# Machine-learning estimates for real and hypothetical materials (not calculations)

orthorhombic Sr3Ca8MgAl4Ni8 (space group No. 72) was studied in ML-r²SCAN, where its absorption of a small sphere in water (700 to 1350 nm) equals 6.46 μm²/μm³.
Ca3Ti3O6(InO3)2 (space group P-62m) was studied in ML-DD-r²SCANH with spin-orbit coupling, where its excess of the least direct gap over the band gap by DD-r2SCANH equals 0.049 eV.